# Learned estimates of DFT results for possibly hypothetical materials

Calculations on Ac3AsSe3 (space group No. 161) (T = 300 K) with ML-DFT-r2SCAN yield a phonon thermal conductivity of the isotopically pure crystal of 1.4 W/m-K. Calculations on ScTa4Ti4Al3O24 (space group P21212) (at 300 K) with ML-DFT-r2SCAN yield a phonon thermal conductivity of the isotopically pure crystal of 5 W/m-K. Calculations on BaLaAgTe3 (space group Cmcm) (at 300 K) with ML-DFT-r2SCAN yield a phonon thermal conductivity of the isotopically pure crystal of 1.1 W/m-K. With ML-r²SCAN+U, we obtain for magnesium lanthanum oxide (MgLa2O4) (space group No. 2) (T = 300 K) a phonon thermal conductivity of the isotopically pure crystal of 2.5 W/m-K. With ML-DFT-r2SCAN, we obtain for CdGaAl3ON4 (space group No. 160) (temperature: 300) an isotopically pure average lattice thermal conductivity at 300 K (r2SCAN, BTE) of 53 W/m-K. Calculations on Ruddlesden–Popper LiLaTiO4 (T = 300 K) with ML-DFT-r2SCAN yield a phonon thermal conductivity of the isotopically pure crystal of 6 W/m-K. Calculations on ZnInAsS (space group No. 160) with ML-r²SCAN+rVV10 yield an isotopically pure average lattice thermal conductivity at 300 K (r2SCAN, BTE) of 9 W/m-K. Calculations on Mg5Hg5Se8S2 (space group No. 1) (T = 300 K) with ML-r²SCAN+rVV10 yield a phonon thermal conductivity of the isotopically pure crystal of 0.6 W/m-K. Calculations on CaCu(ZrO3)2 (space group No. 15) (T = 300 K) with ML-DFT-r2SCAN yield a phonon thermal conductivity of the isotopically pure crystal of 3 W/m-K. With ML-DFT-r2SCAN, we obtain for SrZr(AsO4)2 (space group No. 70) (T = 300 K) a phonon thermal conductivity of the isotopically pure crystal of 4 W/m-K. With ML-r²SCAN+rVV10, we obtain for Tc2Sn3B2O11 (space group No. 55) an isotopically pure average lattice thermal conductivity at 300 K (r2SCAN, BTE) of 3.1 W/m-K. With ML-r²SCAN+rVV10, we obtain for MgAlPSe (space group R3m) an isotopically pure average lattice thermal conductivity at 300 K (r2SCAN, BTE) of 34 W/m-K. With ML-DFT-r2SCAN, we obtain for Ca6Al6CuW2O22 (space group P31m) (at 300 K) a phonon thermal conductivity of the isotopically pure crystal of 3 W/m-K. With ML-r²SCAN+rVV10, we obtain for ordered In0.125Al0.875Sb (space group No. 2) an isotopically pure average lattice thermal conductivity at 300 K (r2SCAN, BTE) of 22 W/m-K. With ML-r²SCAN+rVV10, we obtain for intermetallic Rb2LiBi (space group No. 194) (T = 300 K) a phonon thermal conductivity of the isotopically pure crystal of 1.1 W/m-K. With ML-DFT-r2SCAN, we obtain for TlCr5Bi2Sb6Se20 (space group No. 2) (T = 300 K) a phonon thermal conductivity of the isotopically pure crystal of 0.8 W/m-K. With ML-DFT-r2SCAN, we obtain for calcium yttrium oxide (Ca5Y2O8) (space group No. 12) (temperature: 300) an isotopically pure average lattice thermal conductivity at 300 K (r2SCAN, BTE) of 7 W/m-K. Calculations on AlLuO3 (space group Pnma) (at 300 K) with ML-DFT-r2SCAN yield a phonon thermal conductivity of the isotopically pure crystal of 10 W/m-K. With ML-DFT-r2SCAN, we obtain for sodium yttrium fluoride (NaYF4) (space group No. 88) an isotopically pure average lattice thermal conductivity at 300 K (r2SCAN, BTE) of 2.4 W/m-K. Calculations on magnesium beryllium phosphide (Mg3Be3P4) (space group No. 186) (temperature: 300) with ML-DFT-r2SCAN yield an isotopically pure average lattice thermal conductivity at 300 K (r2SCAN, BTE) of 5 W/m-K. Calculations on Cs2PdSi5Se4S8 (space group No. 140) with ML-DFT-r2SCAN yield an isotopically pure average lattice thermal conductivity at 300 K (r2SCAN, BTE) of 0.7 W/m-K. Calculations on potassium sodium sulfide (KNaS) (space group No. 129) (T = 300 K) with ML-r²SCAN+rVV10 yield a phonon thermal conductivity of the isotopically pure crystal of 2.7 W/m-K. Calculations on iron molybdenum oxide (Fe2MoO6) (space group No. 136) (temperature: 300) with ML-DFT-r2SCAN yield an isotopically pure average lattice thermal conductivity at 300 K (r2SCAN, BTE) of 5 W/m-K. Calculations on hafnium molybdenum nitride (Hf3MoN6) (space group No. 36) with ML-DFT-r2SCAN yield an isotopically pure average lattice thermal conductivity at 300 K (r2SCAN, BTE) of 6 W/m-K.